Predictions of a model fitted to DFT for possibly hypothetical materials (not simulated directly):

When amorphous B2O3–Na2O–P2O5 (58 mol% B2O3, 35 mol% Na2O, 7 mol% P2O5) is calculated with ML-r²SCAN with HSE06's shift (remark: a learned potential made the glass; this method failed a lab check), the estimated Tauc gap is 6.75 eV. We ran ML-r²SCAN with HSE06's shift on amorphous Si69Y31 oxynitride with 36% N (remark: a learned potential made the glass; this method failed a lab check) and found that its estimated Tauc gap is 4.85 eV. We ran ML-r²SCAN with HSE06's shift on amorphous Si0.64Hf0.36O1.22N0.52 (remark: a learned potential made the glass; this method failed a lab check) and found that its estimated Tauc gap is 4.44 eV. When amorphous Cu92Te8 oxide is calculated with ML-r²SCAN with HSE06's shift (remark: a learned potential made the glass; this method failed a lab check), the estimated Tauc gap is 3.21 eV.